Estimates, from a fitted model

For each compound: ML-estimated lattice constant [ångströms]; ML-estimated θ_D [K]; ML-estimated enthalpy of formation from the elements [eV/atom]; ML-estimated average volume per atom [Å³]; ML-estimated linear thermal expansion coefficient [10⁻⁶/K]
TbAg2Ge2 (I4/mmm, #139) | 4.200, 277, -0.42, 19.4, 15.3
V2.7Nb0.3Ge (Pm-3n, #223) | 5.051, 448, -0.36, 14.0, 9.0
PdY (P6_3/mmc, #194) | 3.723, 240, -0.9, 22, 14.7
Mg0.2Ba0.124Ca0.076Co0.2Cu0.2Zn0.2O (Fm-3m, #225) | 5.570, 410, -2.0, 11.8, 12.1
TbCdSbO (P4/nmm) | 4.177, 231, -1.8, 21, 14.1
Ni3(HgS)2 (R-3m, #166) | 5.136, 221, -0.31, 16.1, 16.7
SrInAu (P6_3/mmc, #194) | 6.90, 193, -0.62, 26, 17.6
CuPdBi (F-43m, #216) | 6.84, 190, -0.18, 17.8, 16.5